Neither calculated nor measured, every value below is a machine-learned model's estimate of what the named method would find. Some random noise has been added.

For the pairing energy for neutral pair from neutral constituents (positive = bound) of Ca on Si's site next to interstitial B in zinc-blende SiGe (F-43m, an ordered alloy), surrogate HSE06 yields 3.64 eV.
For the incremental binding energy (separate cluster and interstitial minus the combined complex, all neutral) of the vacancy-dopant cluster As3V in Ge with an extra H atom between lattice sites attached, surrogate HSE06 yields 2.28 eV.
The short answer is that the surrogate HSE06 pair binding energy (positive = bound) for neutral defects for Mg on Ge's site next to interstitial O in zinc-blende SiGe (F-43m, an ordered alloy) is 1.55 eV.
At the surrogate HSE06 level, the pairing energy (> 0 is attractive) for neutral pair from neutral constituents for interstitial O next to interstitial Sc in diamond cubic Si (Fd-3m) is 1.2 eV.
The surrogate HSE06 number for the capture energy (drop in energy on adding one neutral interstitial to the neutral cluster) of an extra O atom between lattice sites added to the B3V complex in diamond-cubic Ge (Fd-3m) is about 3.02 eV.
In this work, the binding energy of the complex for neutral pair from neutral constituents (isolated defects minus complex) for the O<sub>i</sub>–Al<sub>Si</sub> pair in diamond cubic Si (Fd-3m) at the surrogate HSE06 level is 0.5 eV.
Modelling a complex of substitutional Al and W in an interstitial position in diamond cubic silicon (Fd-3m, cubic) with surrogate HSE06, one finds that the binding energy of the complex (energy cost of separating the pair) for neutral pair from neutral constituents is 1.8 eV.
The short answer is that the surrogate HSE06 association energy (neutral defects, energy released on pairing) for the Zn interstitial complexed with the Zr interstitial in zinc-blende Si0.5Ge0.5 (an ordered alloy) is 0.9 eV.
System: the Zr_i defect attached to a complex of one vacancy and one As on adjoining lattice sites in Si; functional: surrogate HSE06; interstitial detachment energy (cost of moving the added interstitial far from the cluster, all species neutral): 3.2 eV.
Turning to a cluster of three In substituted next to a vacancy in germanium with the Co_i defect attached (remark: all defects neutral), the surrogate HSE06 incremental interstitial binding energy amounts to 1.0 eV.
The surrogate HSE06 result for the association energy for neutral pair from neutral constituents (energy released on pairing) of the F_{Ge}-Ptᵢ complex in zinc blende Si₀.₅Ge₀.₅ (ordered alloy phase) is 2.93 eV.
Note on an extra Fe atom between lattice sites attached to a vacancy decorated with four Ge on adjacent substitutional sites in diamond cubic Si (Fd-3m) (remark: all defects neutral): stepwise interstitial binding energy with surrogate HSE06 is 3.05 eV.
Surrogate HSE06 | the defect in α-Ge made by adding one Pd atom in an interstitial position to the vacancy-centred Sb2V cluster (remark: all defects neutral) | interstitial trapping energy | 2.7 eV
Within the surrogate HSE06 approximation, the attachment energy (one extra neutral interstitial joining a neutral cluster, positive if bound) for the defect in diamond cubic Si made by adding one Al atom in an interstitial position to a cluster of three Sb substituted next to a vacancy takes the value 4.4 eV.
